Estimates, from a fitted model

The ML-estimated Debye temperature θ_D of TbSbPd3Ru has a value of 283 K. Actually the ML-estimated zero-frequency dielectric constant of YTiNbO6 is 23.7.